# Surrogate-model predictions

Within ML-r2SCAN, Al$_4$GaIn (No. 11) is found to have an elastic constant (C33) of 95 GPa. Within ML-r2SCAN, In$_2$Fe$_4$CO (No. 164) is found to have an elastic constant (C44) of 58.3 GPa. Within ML-r2SCAN, Ga$_4$Au$_4$La$_3$ (No. 217) is found to have a permittivity at 633 nm (ε2) of 18.1. Ag$_3$GeTe$_3$ (No. 14) was studied in ML-r2SCAN, where its estimated least direct gap equals 0.81 eV.